ML estimates (not calculations):

With ML-r²SCAN, we obtain for MnNiRuSn (space group I-4m2, no. 119) a magnetic moment of 0.000 μB per atom.